Machine-learning estimates, not calculations

| compound | symmetry | system | functional | migration barrier [eV] |
|---|---|---|---|---|
| SiC (silicon carbide) | F-43m | P diffusing interstitially, 3C, 3+ charge state | ML-predicted r²SCAN | 2.38 |
| Y2O3 (yttrium oxide) | Ia-3 | P diffusing interstitially, bixbyite, 1- charge state | ML-estimated r²SCAN | 1.34 |
| GeO2 | P3121 | Co migration by the interstitial mechanism, α-quartz, charge 0 | estimated r²SCAN | 0.36 |
| CdTe (cadmium telluride) | - | P diffusing interstitially, 5+ charge state | ML-r²SCAN | 1.78 |
| Si (silicon) | - | Nb diffusing interstitially, neutral charge state | ML-predicted r²SCAN | 2.3 |
| YOF (yttrium oxyfluoride) | R-3m | Nb–vacancy pair moving on the Y sublattice, rhombohedral, 1- charge state | ML-estimated r²SCAN | 3.46 |
| ZnSe (zinc selenide) | - | Nb diffusing interstitially, 2+ charge state | ML-predicted r²SCAN | 1.4 |
| BAs (boron arsenide) | F-43m | Ag–vacancy pair moving on the B sublattice, zinc-blende, neutral charge state | ML-estimated r²SCAN | 3.29 |
| ZnO (zinc oxide) | - | Pt diffusing interstitially, 2+ charge state | ML-predicted HSE | 1.43 |
| HfO2 | Pca21 | Te migration by the interstitial mechanism, polar orthorhombic, charge 0 | ML-estimated HSE | 1.05 |
| TiO2 | I41/amd | Al migration by the interstitial mechanism, anatase, charge +1 | ML-estimated r²SCAN | 1.31 |
| SiO2 (silica) | P3_221 | Sb diffusing interstitially, α-quartz, 1+ charge state | ML-r²SCAN | 0.56 |
| ZrO2 (zirconia) | P4_2/nmc | Ge diffusing interstitially, tetragonal, 4+ charge state | surrogate r²SCAN | 2.26 |
| Al2O3 (alumina) | R-3c | Fe diffusing interstitially, corundum, neutral charge state | surrogate r²SCAN | 1.97 |
| GaP (gallium phosphide) | - | Ru diffusing interstitially, 2+ charge state | ML-predicted r²SCAN | 1.29 |
| Ge (germanium) | - | Ru diffusing interstitially, neutral charge state | ML-r²SCAN | 0.71 |
| ordered In0.5Ga0.5As | P-4m2 | W diffusing interstitially, ordered zinc-blende, 3+ charge state | ML-r²SCAN | 1.27 |
| Si2N2O (disilicon dinitride oxide) | Cmc2_1 | Mo diffusing interstitially, orthorhombic, 1+ charge state | ML-predicted r²SCAN | 0.52 |
| MoS2 (molybdenum disulfide) | P6_3/mmc | Cl diffusing interstitially, bulk 2H, 1- charge state | estimated HSE | 0.96 |
| In2O3 (indium oxide) | Ia-3 | H diffusing interstitially, bixbyite, 1- charge state | ML-estimated r²SCAN | 1.43 |
| GaN | P63mc | Pd migration by the interstitial mechanism, wurtzite, charge +1 | estimated r²SCAN | 0.64 |
| ZrSiO4 (zirconium silicate) | I4_1/amd | Hf diffusing interstitially, zircon-type, 2+ charge state | ML-HSE | 0.56 |
| YF3 | Pnma | Zr migration by the interstitial mechanism, orthorhombic, charge +4 | ML-r²SCAN | 2.29 |
| LaAlO3 (lanthanum aluminate) | R-3c | Au diffusing interstitially, rhombohedral, 1+ charge state | ML-r²SCAN | 1.12 |